## B10H10MgCl2N2 (P21/c)
ML-r2SCAN+rVV10 results
longitudinal sound velocity: 3.87 km s⁻¹

## Au2ZrIn (Fm-3m), (100) surface
ML-r2SCAN results
isotropic part of the surface stress tensor (positive for tension): 1.52 N/m